crystal & space group & theory & result \\
\hline
Mg6Ir & Cmcm & ML-r2SCAN meta-GGA & elastic tensor component C12 37 GPa \\
Ca3MgZn3 & C2/m & ML-r2SCAN meta-GGA & elastic tensor component C44 21.0 GPa \\